K2BaTe2 (space group P4212) by ML-r²SCAN+rVV10 => predicted band gap 2.52 eV